Machine-learning estimates for possibly hypothetical materials:

- Ag(111)/B-terminated ReB2(0001) (rhenium diboride type): ML-r2SCAN+rVV10 (remark: this method failed a lab check) work of separation 1.65 J/m^2
- Pt3Sn(111)/NbB(111) (CrB type): ML-r2SCAN+rVV10 (remark: this method failed a lab check) work of separation 3.84 J/m^2
- Ni(001)/Al2SiO5(101) (andalusite type): ML-r2SCAN+rVV10 (remark: this method failed a lab check) work of separation 1.14 J/m^2
- Fe(110)/SiC(110) (zinc blende structure): ML-r2SCAN+rVV10 (remark: this method failed a lab check) work of separation 3.82 J/m^2
- Be(0001)/MgO(001) (rock salt type): ML-r2SCAN+rVV10 (remark: this method failed a lab check) work of separation 0.48 J/m^2
- Ce(111) on B-ended ZrB2(0001) (aluminium diboride structure): ML-r2SCAN+rVV10 (remark: this method failed a lab check) work of separation 5.37 J/m^2
- Ir(111) on Ti-ended Ti2AlC(0001) (211 MAX structure): ML-r2SCAN+rVV10 (remark: this method failed a lab check) work of separation 6.45 J/m^2
- W(110)/PtCoO2(01−12) (delafossite type): ML-r2SCAN+rVV10 (remark: this method failed a lab check) work of separation 3.68 J/m^2
- Ag(111)/Sc-terminated ScB2(11−21) (aluminium diboride type): ML-r2SCAN+rVV10 (remark: this method failed a lab check) work of separation 1.88 J/m^2
- Os(0001) on Ga2O3(0001) (corundum structure): ML-r2SCAN+rVV10 (remark: this method failed a lab check) work of separation 1.38 J/m^2
- Ca(001)/Al2SiO5(101) (andalusite type): ML-r2SCAN+rVV10 (remark: this method failed a lab check) work of separation 1.20 J/m^2
- Ta(110) on GeO2(101) (rutile structure): ML-r2SCAN+rVV10 (remark: this method failed a lab check) work of separation 4.17 J/m^2
- La(111)/B-terminated Mo2B(001) (CuAl2 type): ML-r2SCAN+rVV10 (remark: this method failed a lab check) work of separation 3.14 J/m^2
- Na(110) on Hf-ended SrHfO3(010) (orthorhombic perovskite structure): ML-r2SCAN+rVV10 (remark: this method failed a lab check) work of separation 0.81 J/m^2
- Ir(111)/HfC(001) (rock salt type): ML-r2SCAN+rVV10 (remark: this method failed a lab check) work of separation 3.53 J/m^2
- Be(0001)/Mo2B(101) (CuAl2 type): ML-r2SCAN+rVV10 (remark: this method failed a lab check) work of separation 4.06 J/m^2